Estimates, from a fitted model

# ML-estimated melting temperature T_m [K]; ML-estimated rigidity modulus [GPa]; ML-estimated bulk modulus [gigapascals]; ML-estimated highest zone-centre phonon frequency [cm-1]; ML-estimated Young's modulus [GPa]
CaHoAgTe3 is 1417 20.5 40.8 172 52
Cs2Mg2Mn3Se2S4 is 1351 14.1 28.3 384 36
In₀.₁Au₀.₉ is 1105 23.9 146 141 68
C2/c I2O7 is 483 23.1 28.5 912 57
VBrF₈ is 305 7.5 12.1 806 19
Pd3S4 is 1103 23.5 64 404 63
Na₂PdBr₄ is 679 8.1 15.5 260 20
NbAg2P2Se8 is 928 14.4 28.0 481 37
Rb₂Hf(AsO₃)₂ is 1253 26.6 45.1 807 66
HgCl₀.₀₅Br₁.₉₅ is 527 6.2 13.8 250 16
ZrBr₄ is 593 6.2 10.6 287 16
C2/m TlNa3S2 is 937 12.8 25.1 248 32
Nb₂C is 2846 111 236 642 290
LiS₄Tc is 924 15.0 27.5 499 37
MoNBr₃ is 458 6.4 11.5 897 17
SnPtS₂ is 1290 34.7 97 374 90
BaMn is 975 9.4 19.1 188 23
GaPSeO₃ is 1009 20.4 29.4 1037 48
LaCo₂ is 1274 26.5 95 228 72
Yb₆Mg₂O₁₁ is 2481 72 148 662 190
Fe2SbTi is 1647 70 143 276 180
Y₄KC₇SN₁₃ is 1292 28.5 65 2148 73
GaBr₄ is 342 4.47 8.5 316 12
Cmc21 IF is 346 7.1 11.8 417 18